Rough figures, taken from calculations and perturbed at random.

For reference, the approximate HSE06 metastable (0/-) CTL above the VBM for the complex formed by Sc on the Ga site and interstitial H in wurtzite GaN is about 1.18 eV.
This section concerns the complex formed by Na on the Zn site and a vacant S site in cubic ZnS, whose metastable (0/-) CTL above the VBM in approximate r²SCAN is about 1.2 eV.
The approximate r²SCAN number for the metastable (2-/3-) CTL above the VBM of the complex formed by Si on the Zr site and a vacant Zr site in monoclinic ZrO2 is 0.49 eV.
What does approximate HSE06 give for the metastable (2+/+) CTL above the VBM of the complex formed by F on the O site and P on the Ge site in quartz-type GeO2? 4.69 eV.
In the approximate r²SCAN description of the complex formed by S on the O site and an O interstitial in baddeleyite-type HfO2 (remark: S_O–O_i(+4) has rearranged away from the named sites), the metastable (4+/3+) CTL above the VBM is about 1.22 eV.
Entry for the complex formed by F on the O site and N on the O site in rutile GeO2 (remark: F_O–N_O(+4) may not be converged): approximate r²SCAN metastable (5+/4+) CTL above the VBM = -1.12 eV.
The metastable (4+/3+) CTL above the VBM obtained with approximate r²SCAN for the complex formed by a vacant O site and a vacant O site in bixbyite In2O3 (Ia-3) is 0.4 eV.
The approximate PBE0 number for the metastable (5+/4+) CTL above the VBM of C on the O site in monoclinic ZrO2 (remark: the host may rearrange around C_O(+4)) is about 2.3 eV.
Approximate HSE06 | the complex formed by C on the P site and a vacant P site in zinc-blende InP (F-43m) | metastable (2+/+) CTL above the VBM | 0.18 eV
Method: approximate HSE06; property: metastable (3+/2+) CTL above the VBM; structure: the complex formed by C on the O site and N on the O site in ferroelectric orthorhombic HfO2; value: about 3.4 eV.
The approximate PBE0 data give the metastable (+/0) CTL above the VBM for F on the O site in α-quartz GeO2 as 4.8 eV.
The approximate r²SCAN result for the metastable (2+/+) CTL above the VBM of the complex formed by Lu on the Hf site and S on the O site in monoclinic HfO2 (remark: a level of Lu_Hf–S_O may be missing) is about 0.08 eV.
In the approximate HSE06 description of the complex formed by N on the P site and a vacant P site in zinc-blende GaP (F-43m) (remark: N_P–v_P can rearrange into a lower defect), the metastable (0/-) CTL above the VBM is about 0.21 eV.
The approximate HSE06 functional places the metastable (0/-) CTL above the VBM for C on the B site in zinc-blende BN at 4.7 eV.
